Estimated by a model fitted to DFT

ML-predicted r²SCAN+rVV10 predicts that I4/mmm TiGa<sub>3</sub> (001) grown on Im-3m Mo (111) has a W<sub>sep</sub> of 4.21 J/m². ML-predicted r²SCAN+rVV10 gives Fd-3m NdPt<sub>2</sub> (110) grown on F-43m YNiSb (110) (remark: this method failed a lab check: work of separation) a W<sub>sep</sub> of 2.6 J/m². ML-predicted r²SCAN+rVV10 gives Im-3m K(111) on P-3m1 Ti2O(0001) a W<sub>sep</sub> of 1.26 J/m². ML-predicted r²SCAN+rVV10 gives I4/mmm RbAgO (110) grown on Fdd2 Au<sub>2</sub>O<sub>3</sub> (010) a W<sub>sep</sub> of 1.65 J/m². ML-predicted r²SCAN+rVV10 predicts that P6322 Ni3N(10-11) on P63/mmc BaNiO3(10-10) (remark: this method failed a lab check: work of separation) has a W<sub>sep</sub> of 1.62 J/m². ML-predicted r²SCAN+rVV10 predicts that P2<sub>1</sub>2<sub>1</sub>2<sub>1</sub> ZnO<sub>2</sub>H<sub>2</sub> (001) grown on Aea2 Si<sub>2</sub>CN<sub>4</sub> (100) has a W<sub>sep</sub> of 1.53 J/m². ML-predicted r²SCAN+rVV10 predicts that Fd-3m HfMo2(111) on P63/mmc Dy(0001) has a W<sub>sep</sub> of 3.69 J/m². ML-predicted r²SCAN+rVV10 predicts that Ce (111) on top of Ta-ended TaB<sub>2</sub> (0001) (remark: this method has passed no lab check, and failed one on pairs that react) has a W<sub>sep</sub> of 3.64 J/m². ML-predicted r²SCAN+rVV10 gives P6<sub>3</sub>/mmc NbSe<sub>2</sub> (0001) grown on Cmc2<sub>1</sub> BaMgF<sub>4</sub> (010) (remark: this method failed a lab check: work of separation) a W<sub>sep</sub> of 0.28 J/m². ML-predicted r²SCAN+rVV10 predicts that P4/nmm HfSiS (001) grown on Pnna GeAsSe (001) (remark: this method failed a lab check: work of separation) has a W<sub>sep</sub> of 0.45 J/m². ML-predicted r²SCAN+rVV10 predicts that Au (111) on top of SrF<sub>2</sub> (110) (remark: this method failed a lab check: a work of adhesion's change between two substrates) has a W<sub>sep</sub> of 0.43 J/m². ML-predicted r²SCAN+rVV10 gives P2/c GdTaO<sub>4</sub> (001) grown on P-4m2 Ga<sub>2</sub>AsP (112) [zincblende (110)] a W<sub>sep</sub> of 0.78 J/m². ML-predicted r²SCAN+rVV10 predicts that Cu(001) on Al-ended Ti2AlC(0001) (211 MAX structure) (remark: this method has passed no lab check, and failed one on pairs that react) has a W<sub>sep</sub> of 3.36 J/m². ML-predicted r²SCAN+rVV10 predicts that Cr (110) on top of CeO<sub>2</sub> (110) (remark: this method failed a lab check: a work of adhesion's change between two substrates) has a W<sub>sep</sub> of 2.74 J/m². ML-predicted r²SCAN+rVV10 predicts that Pbcm PbO(100) on P63/mmc InSe(0001) has a W<sub>sep</sub> of 0.29 J/m². ML-predicted r²SCAN+rVV10 predicts that Fm-3m Rh<sub>2</sub>P (110) grown on P4/mmm TiAl (110) has a W<sub>sep</sub> of 3.77 J/m². ML-predicted r²SCAN+rVV10 gives Pm-3m CoGa (110) grown on Cmcm ScSi (010) a W<sub>sep</sub> of 2.55 J/m². ML-predicted r²SCAN+rVV10 predicts that I4<sub>1</sub>/amd Sn (100) grown on Cmcm Hf<sub>3</sub>AlN (001) has a W<sub>sep</sub> of 2.43 J/m². ML-predicted r²SCAN+rVV10 predicts that Cmcm ZrSi2(021) on Cmcm InPO4(001) (remark: this method failed a lab check: work of separation) has a W<sub>sep</sub> of 1.7 J/m². ML-predicted r²SCAN+rVV10 gives I4/mcm Zr<sub>2</sub>Si (001) grown on P2<sub>1</sub>/m Ta<sub>2</sub>Se<sub>3</sub> (10-1) a W<sub>sep</sub> of 2.13 J/m². ML-predicted r²SCAN+rVV10 predicts that Fm-3m Co2MnAl(111) on Fd-3m LuIr2(111) has a W<sub>sep</sub> of 4.77 J/m². ML-predicted r²SCAN+rVV10 predicts that P-3m1 Ti<sub>2</sub>O (10-10) grown on Fm-3m Rb<sub>2</sub>Se (111) (remark: this method failed a lab check: work of separation) has a W<sub>sep</sub> of 1.06 J/m². ML-predicted r²SCAN+rVV10 gives Pm-3n Nb<sub>3</sub>Te (111) grown on Fm-3m SrF<sub>2</sub> (111) (remark: this method failed a lab check: work of separation) a W<sub>sep</sub> of 1.35 J/m². ML-predicted r²SCAN+rVV10 gives Cmce CoGe<sub>2</sub> (111) grown on Cmcm NiB (111) a W<sub>sep</sub> of 2.31 J/m². ML-predicted r²SCAN+rVV10 gives I4/mmm In (101) grown on Pnma SnS (100) (remark: this method failed a lab check: work of separation) a W<sub>sep</sub> of 0.5 J/m². ML-predicted r²SCAN+rVV10 predicts that Pnma SnSe (100) grown on P-42<sub>1</sub>m BaTe<sub>3</sub> (100) has a W<sub>sep</sub> of 0.34 J/m². ML-predicted r²SCAN+rVV10 gives Pb(111) on TiO2-ended SrTiO3(001) (cubic perovskite structure) (remark: this method failed a lab check: a work of adhesion's change between two substrates) a W<sub>sep</sub> of 0.56 J/m². ML-predicted r²SCAN+rVV10 predicts that P6<sub>3</sub>/mmc Co (10-10) grown on P-6m2 TaN (10-10) has a W<sub>sep</sub> of 2.71 J/m². ML-predicted r²SCAN+rVV10 gives Fm-3m Rh<sub>2</sub>P (110) grown on P-3m1 Ag<sub>2</sub>F (10-10) a W<sub>sep</sub> of 1.69 J/m². ML-predicted r²SCAN+rVV10 gives Pa-3 CuS<sub>2</sub> (110) grown on Pnma LaScO<sub>3</sub> (001) (remark: this method failed a lab check: work of separation) a W<sub>sep</sub> of 1.37 J/m². ML-predicted r²SCAN+rVV10 gives Cm ScAl<sub>3</sub>N<sub>4</sub> (010) [wurtzite (11-20)] grown on P2/c YTaO<sub>4</sub> (001) a W<sub>sep</sub> of 2.79 J/m². ML-predicted r²SCAN+rVV10 gives P6<sub>3</sub>/mmc Ru (10-11) grown on Fm-3m Cu (111) a W<sub>sep</sub> of 3.98 J/m².